According to ML-r²SCAN+rVV10, Ge8H5PO2 (P-1, No. 2) has an elastic constant (C66) of 15.7 GPa.
According to ML-r2SCAN, ZnPtMoO6 (Cm, No. 8) has an elastic constant (C66) of 58.4 GPa.
According to ML-r2SCAN, Ti4V3Mn4 (C2/m, No. 12) has an elastic constant (C66) of 60.1 GPa.
According to ML-r²SCAN+rVV10, Sr3Si2P4 (C2/c, No. 15) has an elastic constant (C66) of 37.3 GPa.
According to ML-r2SCAN, Hf4Rh (I4/m, No. 87) has an elastic constant (C66) of 55.2 GPa.
At the ML-r2SCAN level, LaMg2Pd (Cmcm, No. 63) shows an elastic constant (C66) of 29.4 GPa.
At the ML-r²SCAN+rVV10 level, CsRb2Ca3I9 (P4mm, No. 99) shows an elastic constant (C66) of 9.1 GPa.
At the ML-r2SCAN level, Hf2ZrNb7Cu3 (P4/mmm, No. 123) shows an elastic constant (C66) of 42.1 GPa.
At the ML-r2SCAN level, YAgIn2 (Cmcm, No. 63) shows an elastic constant (C66) of 28.6 GPa.
At the ML-r²SCAN+U level, Ca2Sc3Cr2MoO12 (Cmc2_1, No. 36) shows an elastic constant (C66) of 86.7 GPa.
At the ML-r²SCAN+U level, TiVO4 (P2/c) shows an elastic constant (C66) of 99.3 GPa.
At the ML-r2SCAN level, La4Y9Zr3Pt3Au4 (Pmm2, No. 25) shows an elastic constant (C66) of 30.4 GPa.
According to ML-r2SCAN, Rb4GeO4 (P21/c) has an elastic constant (C66) of 13.1 GPa.
At the ML-r2SCAN level, BeAg2F8 (P4/mcc, No. 124) shows an elastic constant (C66) of 15.9 GPa.
According to ML-r2SCAN, ZrPtCo2Ir2Al2 (P-4m2) has an elastic constant (C66) of 56.8 GPa.
According to ML-r2SCAN, Ni5Ga2Ge (I4/mmm, No. 139) has an elastic constant (C66) of 84.9 GPa.
According to ML-r2SCAN, Hf2Ru3Al (P4/mmm, No. 123) has an elastic constant (C66) of 96.1 GPa.
At the ML-r2SCAN level, RbUO3Cl (P2_1/m, No. 11) shows an elastic constant (C66) of 16.9 GPa.
At the ML-r²SCAN+rVV10 level, Ba4AcS5 (I4/mmm, No. 139) shows an elastic constant (C66) of 58.2 GPa.
At the ML-r2SCAN level, Ca3Ge5 (Pmm2) shows an elastic constant (C66) of 36.3 GPa.
At the ML-r²SCAN+U level, Zn2(TeO3)F2 (Pnma, No. 62) shows an elastic constant (C66) of 40.4 GPa.
According to ML-r2SCAN, Ca14Y7Mg28Cr2Pd7Rh5 (I-4m2, No. 119) has an elastic constant (C66) of 28.3 GPa.
According to ML-r²SCAN+rVV10, MoOF4 (molybdenum tetrafluoride oxide) (I4, No. 79) has an elastic constant (C66) of 11.8 GPa.
At the ML-r2SCAN level, YHf5N6 (C2/m, No. 12) shows an elastic constant (C66) of 165.3 GPa.
At the ML-r2SCAN level, SmRuSi3 (Cmmm, No. 65) shows an elastic constant (C66) of 68.6 GPa.
According to ML-r2SCAN, TiSMn (I4mm, No. 107) has an elastic constant (C66) of 95.4 GPa.
According to ML-r2SCAN, AsRh4WO12 (Pc, No. 7) has an elastic constant (C66) of 147.8 GPa.
According to ML-r2SCAN, LaMg4Ti8Ga7 (Pna2_1, No. 33) has an elastic constant (C66) of 63.5 GPa.
According to ML-r2SCAN, CoLi2 (Pnnm, No. 58) has an elastic constant (C66) of 26.4 GPa.
At the ML-r2SCAN level, CuAl4O7 (C2/c) shows an elastic constant (C66) of 50.9 GPa.
At the ML-r2SCAN level, Ca2ScMg3 (Cm, No. 8) shows an elastic constant (C66) of 24.9 GPa.
At the ML-r2SCAN level, C6NiZn (I4/mmm, No. 139) shows an elastic constant (C66) of 115.9 GPa.